| formula | theory | remark | mean bond distance [angstrom] |
|---|---|---|---|
| glassy Fe-Hf-Co-Si (30 at.% Hf, 7 at.% Co and 4 at.% Si, balance Fe) | ML-r²SCAN | a learned potential made the glass | 2.738 |
| amorphous Hf42Sr30W28 oxynitride with 41% N | ML-r²SCAN+rVV10 | a learned potential made the glass | 2.239 |
| Se-S-Ti-Te glass (30 at.% S, 21 at.% Ti and 6 at.% Te, balance Se) | ML-r²SCAN+rVV10 | a learned potential made the glass | 2.382 |
| amorphous Ta43Sb6Se27S24 | ML-r²SCAN+rVV10 | a learned potential made the glass | 2.609 |
| Mg-doped ZnO glass (15 cation % Mg) | ML-r²SCAN+rVV10 | a learned potential made the glass | 1.984 |
| ZrSiON glass (23.3 at.% Zr, 14.3 at.% Si, 36.8 at.% O and 25.6 at.% N) | ML-r²SCAN+rVV10 | a learned potential made the glass | 2.030 |
| amorphous W58B30Ti12 | ML-r²SCAN | a learned potential made the glass | 2.662 |
| Se-Si-Ge-Te glass (15 at.% Si, 13 at.% Ge and 13 at.% Te, balance Se) | ML-r²SCAN+rVV10 | a learned potential made the glass | 2.382 |
| amorphous B55Al45 oxynitride with 32% N | ML-r²SCAN+rVV10 | a learned potential made the glass | 1.646 |
| indium germanium gallium oxide glass (Ge/(In+Ge+Ga) = 0.32, Ga/(In+Ge+Ga) = 0.17) | ML-r²SCAN+rVV10 | a learned potential made the glass | 2.018 |
| amorphous Ge52Si48 oxide | ML-r²SCAN+rVV10 | a learned potential made the glass | 1.685 |
| amorphous Ge52Sb35Te13 | ML-r²SCAN+rVV10 | a learned potential made the glass | 2.657 |
| zinc hafnium oxide glass (Hf/(Zn+Hf) = 0.38) | ML-r²SCAN+rVV10 | a learned potential made the glass | 2.040 |
| amorphous Si95Zr5 oxynitride with 7% N | ML-r²SCAN+rVV10 | a learned potential made the glass | 1.649 |
| aluminum tin zirconium oxide glass (Sn/(Al+Sn+Zr) = 0.24, Zr/(Al+Sn+Zr) = 0.11) | ML-r²SCAN+rVV10 | a learned potential made the glass | 1.930 |
| ZrSrSiON glass (23.6 at.% Zr, 10.7 at.% Sr, 3.8 at.% Si, 54.4 at.% O and 7.4 at.% N) | ML-r²SCAN+rVV10 | a learned potential made the glass | 2.247 |
| tantalum bismuth oxide glass (Bi/(Ta+Bi) = 0.32) | ML-r²SCAN+rVV10 | a learned potential made the glass | 2.086 |
| SiMgBON glass (30.2 at.% Si, 10.1 at.% Mg, 1.7 at.% B, 28.5 at.% O and 29.6 at.% N) | ML-r²SCAN+rVV10 | a learned potential made the glass | 1.795 |
| tin tungsten silicon oxide glass (W/(Sn+W+Si) = 0.28, Si/(Sn+W+Si) = 0.23) | ML-r²SCAN+rVV10 | a learned potential made the glass | 1.911 |
| SiHfON glass (21 at.% Si, 17.2 at.% Hf, 32.1 at.% O and 29.6 at.% N) | ML-r²SCAN+rVV10 | a learned potential made the glass | 1.936 |
| GaYON glass (31.5 at.% Ga, 11.7 at.% Y, 40.9 at.% O and 15.9 at.% N) | ML-r²SCAN+rVV10 | a learned potential made the glass | 2.060 |
| SiWYON glass (20.8 at.% Si, 9.2 at.% W, 3 at.% Y, 53.6 at.% O and 13.4 at.% N) | ML-r²SCAN+rVV10 | a learned potential made the glass | 1.847 |
| amorphous Si53Sr24B23 oxynitride with 54% N | ML-r²SCAN+rVV10 | a learned potential made the glass | 2.023 |
| Se-As-Ge-Ba glass (27 at.% As, 24 at.% Ge and 6 at.% Ba, balance Se) | ML-r²SCAN+rVV10 | a learned potential made the glass | 2.514 |